The numbers that follow are not calculations or measurements: all are machine-learned estimates of what the specified method would give. Some random noise has been added.

The estimated r²SCAN segregation energy (final minus initial energy as the dopant leaves the semiconductor interior for the best interface site) for substitutional Sb at the interface that silicon(111) forms with ditantalum boride (remark: an idealized interface) is -0.81 eV.
The estimated HSE06 data give the binding energy (positive if they attract) (between neutral defects) for N-site Sb adjacent to the N vacancy in 2H-AlN as 1.43 eV.
This section concerns a S–Sb defect pair (S_O–Sb_O) in cubic yttrium oxide, whose Eb (neutral pair from neutral constituents, positive means attraction) in estimated HSE06 is 0.1 eV.
The relaxed interfacial work of separation that estimated r²SCAN assigns to the palladium(111)-on-Zr-terminated zirconium diboride (0001) interface carrying Cl at 11.5 atoms per nm² (remark: not checked against measurements) is about 0.3 J m⁻².
For copper(001) on magnesium diboride (101̄1) with F at a coverage of 0.38 ML between them (remark: this method has passed no lab check, and failed one on pairs that react), the work of separation (relaxed, with the impurity staying on whichever surface gives the lower energy) expected from estimated r2SCAN+rVV10 is 0.7 J m⁻².
For Co on Si's site next to interstitial N in 4H-SiC (P63mc), the estimated HSE06 complex binding energy (neutral defects, positive means attraction) is 2.1 eV.
Our estimated r²SCAN estimate of the segregation energy for titanium digermanide (C54) on SiGe(100) with interstitial Cu at the interface (remark: an idealized interface) is -1.8 eV.
The entry for the a-Dy₂O₃/SiGe(100) interface with S substituting for Si (remark: an idealized interface; a learned potential made the glass) records the estimated r²SCAN segregation energy per atom (most stable interface position minus a position inside the semiconductor) as about -1.7 eV.
The estimated r²SCAN functional places the segregation energy (energy change on moving the dopant from inside the semiconductor to its most stable interface site) for the Cr_i defect at the buried interface of lead-covered silicon(111) (remark: an idealized interface) at -0.4 eV.
We consider As on O's site next to In on La's site in hexagonal La2O3 (P-3m1), for which the estimated HSE06 binding energy (neutral defects, positive = bound) is 0.8 eV.
Using estimated r²SCAN, we find that the bulk-to-interface segregation energy for a substitutional Ga atom at the HfZn₂/silicon(110) interface (remark: an idealized interface) is -1.4 eV.
For S occupying one Si site placed at the Y₅Ge₃ (Mn5Si3 type)-on-silicon(111) interface (remark: an idealized interface), the segregation energy (best interface site versus semiconductor bulk, negative values favour pile-up) at the estimated r²SCAN level of theory is -3.96 eV.
Evaluating the binding energy for neutral defects (positive if bound) for interstitial H next to interstitial O in Si2N2O (Cmc21) with estimated HSE06 gives 4.0 eV.
Checked the estimated HSE06 total association energy (energy released when the vacancy and all dopants come together, all species neutral) for the dopant-decorated vacancy N3GeV in Si and got 7.9 eV.
